crystal	space group	case	method	remark	result
ZnMg2N2	No. 1	vacant Zn site, in the growth environment that most promotes this defect	ML-r2SCAN with HSE06 band edges	further charges may be stable	formation energy for E_F in the middle of the band gap 3.44 eV
SnCdAg2SeS3	No. 8	P substitutional on S, in the growth environment that most promotes this defect	ML-r2SCAN+rVV10 with HSE06 band edges	further charges may be stable	formation energy for E_F in the middle of the band gap 1.50 eV
PKU-5 (Al4B6O15)	-	interstitial H, in the growth that favours it most	ML-r2SCAN with HSE06 band edges	further charges may be stable	formation energy for E_F in the middle of the band gap 1.85 eV
AgCrZrS4	P2/m	Zr on Cr's site, in the growth that favours it most	ML-r2SCAN with HSE06 band edges	further charges may be stable	formation energy for E_F in the middle of the band gap 0.23 eV
InAs	No. 186	interstitial H	an ML model of the study of a defect (r2SCAN+rVV10, against HSE06's band edges)	further charges may be stable	E_form (mid-gap Fermi level, growth conditions favoring the defect) 1.57 eV
AlSb2	P21/c	interstitial H	an ML model of the study of a defect (r2SCAN, against HSE06's band edges)	further charges may be stable	E_form (mid-gap Fermi level, growth conditions favoring the defect) 1.46 eV
high quartz (SiO2)	-	Al substitutional on Si	an ML model of the study of a defect (r2SCAN, against HSE06's band edges, with one trapped carrier's self-interaction removed)	further charges may be stable	E_form (mid-gap Fermi level, growth conditions favoring the defect) 0.37 eV
Ba3SnP3	P21/c	Co on P's site, in the growth that favours it most	ML-r2SCAN+rVV10 with HSE06 band edges	further charges may be stable	formation energy for E_F in the middle of the band gap 2.26 eV
Ca2OBr2	No. 11	Br interstitial, in the growth environment that most promotes this defect	ML-r2SCAN with HSE06 band edges	further charges may be stable	formation energy for E_F in the middle of the band gap 2.32 eV
MoCoSr2O6	No. 13	Nb substitutional on Mo, in the growth environment that most promotes this defect	ML-r2SCAN with HSE06 band edges	further charges may be stable	formation energy for E_F in the middle of the band gap 0.88 eV
RaK2Si2C2O9	No. 4	Ra interstitial, in the growth environment that most promotes this defect	ML-r2SCAN with HSE06 band edges	further charges may be stable	formation energy for E_F in the middle of the band gap 3.72 eV
Y4GeO8	No. 62	N substitutional on O, in the growth environment that most promotes this defect	ML-r2SCAN with HSE06 band edges	further charges may be stable	formation energy for E_F in the middle of the band gap 2.27 eV